{"formula": "Fd-3m La2Hf2O7(110) on I-42d CuInSe2(110), fit 2", "xc": "ML-r²SCAN+rVV10 with HSE06 band edges", "valence-band edge of La2Hf2O7 above that of CuInSe2 [eV]": -2.35}
{"formula": "calcium tungstate (101) (I4_1/a)/ScPdSb(100) (F-43m) heterojunction", "xc": "ML-r²SCAN+rVV10 with HSE06 band edges", "valence-band edge of CaWO4 above that of ScPdSb [eV]": -4.89}
{"formula": "Pmn21 Cu2CdSiS4(010) on I4mm BaSrTi2O6(110) [perovskite (100)]", "xc": "ML-r²SCAN+rVV10 with HSE06 band edges", "valence-band edge of Cu2CdSiS4 above that of BaSrTi2O6 [eV]": 1.17}
{"formula": "bismuth vanadate (010) (Pbcn)/silver aluminum telluride (110) (I-42d) heterojunction", "xc": "ML-r²SCAN+rVV10 with HSE06 band edges", "valence-band edge of BiVO4 above that of AgAlTe2 [eV]": -2.89}
{"formula": "magnesium fluoride (100) (P4_2/mnm)/xenon(100) (Fm-3m) heterojunction", "xc": "ML-r²SCAN+rVV10 with HSE06 band edges", "valence-band edge of MgF2 above that of Xe [eV]": -3.49}
{"formula": "Pn-3m Cu2O(110) on P-3m1 BaMg2Bi2(0001)", "xc": "ML-r²SCAN+rVV10 with HSE06 band edges", "valence-band edge of Cu2O above that of BaMg2Bi2 [eV]": -1.33}
{"formula": "F-43m AlP(100) on Cmc21 Ag2GeS3(100), fit 2", "xc": "ML-r²SCAN+rVV10 with HSE06 band edges", "valence-band edge of AlP above that of Ag2GeS3 [eV]": 0.18}
{"formula": "zinc germanium nitride (010) (Pna2_1)/copper aluminum ditelluride (001) (I-42d) heterojunction", "xc": "ML-r²SCAN+rVV10 with HSE06 band edges", "valence-band edge of ZnGeN2 above that of CuAlTe2 [eV]": -1.46}
{"formula": "digallium pentatelluride (100) (I4/m)/gallium phosphide (110) (F-43m) heterojunction", "xc": "ML-r²SCAN+rVV10 with HSE06 band edges", "valence-band edge of Ga2Te5 above that of GaP [eV]": -0.17}
{"formula": "6H silicon carbide (0001)B/silicon carbide (111)A (F-43m) heterojunction, lattice match 2", "xc": "ML-r²SCAN+rVV10 with HSE06 band edges", "valence-band edge of the film above that of the substrate [eV]": -0.43}
{"formula": "I-42m NiSi3P4(102) on P42/mnm Bi2MgO6(110), fit 2", "xc": "ML-r²SCAN+rVV10 with HSE06 band edges", "valence-band edge of NiSi3P4 above that of Bi2MgO6 [eV]": 1.57}
{"formula": "zinc orthostannate (011) (Imma) [spinel (111)]/barium stannate (110) (Pm-3m) heterojunction", "xc": "ML-r²SCAN+rVV10 with HSE06 band edges", "valence-band edge of Zn2SnO4 above that of BaSnO3 [eV]": 0.59}